Q: What does ML-r2SCAN give for Ru3Ta on amorphous HfO2 (remark: a learned potential made the glass; this method failed a lab check)?
A: The EWF is 4.2 eV.

Q: What does ML-r2SCAN give for the crystalline Sc3HfN4/amorphous Al2O3 interface (remark: a learned potential made the glass; this method failed a lab check)?
A: The EWF is 3.3 eV.

Task: estimate the ML-r2SCAN result for Ni3Ir on amorphous HfO2 (remark: a learned potential made the glass; this method failed a lab check).
Answer: EWF 4.4 eV

Task: estimate the ML-r2SCAN result for the FeLu/amorphous SiO2 interface (remark: a learned potential made the glass; this method failed a lab check).
Answer: EWF 3.3 eV

Task: estimate the ML-r2SCAN result for the PdZr/amorphous HfO2 interface, with 4.5 O/nm² at the interface (remark: a learned potential made the glass; this method failed a lab check).
Answer: EWF 3.8 eV

Task: estimate the ML-r2SCAN result for SbMg on amorphous HfO2 with 2 O/nm² between them (remark: a learned potential made the glass; this method failed a lab check).
Answer: EWF 3.8 eV

Task: estimate the ML-r2SCAN result for the BaGa/amorphous Al2O3 interface (remark: a learned potential made the glass; this method failed a lab check).
Answer: EWF 3.2 eV

Task: estimate the ML-r2SCAN result for the Pd3Ru/amorphous SiO2 interface (remark: a learned potential made the glass; this method failed a lab check).
Answer: EWF 4.7 eV